Approximate values from a learned model for materials that may not exist (not first-principles results)

Compound & Space group & Theory & Refractive index at a wavelength of 589 nm \\
\hline
(C$_{6}$H$_{8}$N$_{4}$)Cl$_{2}$ & C2/m & ML-r²SCAN+rVV10 shifted to the HSE06 gap & 1.86 \\